Surrogate-model predictions

Q: What does ML-DFT-HSE06 give for Al on Zr's site next to Ta on Zr's site in monoclinic ZrO2 (space group P21/c)?
A: The binding energy (positive if they attract) (Al_Zr(-1) + Ta_Zr(0) → Al_Zr–Ta_Zr(-1)) is 0.09 eV.

Q: What does estimated DFT-HSE06 give for the sodium–arsenic complex (Na_i–As_Si) in quartz (silicon(IV) oxide) (space group #154) (remark: shallow levels aren't counted)?
A: The transition level above valence band (+2/+1) is 2.86 eV.

Task: estimate the ML-estimated DFT-HSE06 result for the lithium–carbon complex (Li_i–C_i) in zinc-blende Si0.5Ge0.5 (ordered alloy phase).
Answer: binding energy (positive if they attract) (between neutral defects) 1.21 eV

Task: estimate the ML-predicted DFT-HSE06 result for the titanium–sodium complex (TiHf–NaHf) in ferroelectric orthorhombic hafnium(IV) oxide (remark: shallow levels aren't counted).
Answer: transition level above valence band (-4/-5) 5.76 eV

Task: estimate the surrogate DFT-r2SCAN result for Cu migration by the vacancy mechanism in Al2O3 (space group R-3c) (corundum, on Al's site, paired with a vacancy of Al, charge -5).
Answer: migration barrier 2.25 eV

Task: estimate the estimated DFT-HSE06 result for the sodium–aluminum complex (Na_i–Al_Cu) in cuprite (red copper oxide).
Answer: binding energy (positive if they attract) (Al_Cu(0) + Na_i(+1) → Al_Cu–Na_i(+1)) -0.01 eV

Task: estimate the surrogate DFT-HSE06 result for S on O's site next to Sc on Sr's site in tetragonal SrTiO3 (space group I4/mcm).
Answer: binding energy (positive if they attract) (S_O(+6) + Sc_Sr(+1) → S_O–Sc_Sr(+7)) 0.38 eV

Task: estimate the ML-predicted DFT-r2SCAN result for diffusion of the W_Si-V_Si complex in C54 titanium disilicide.
Answer: migration barrier 1.71 eV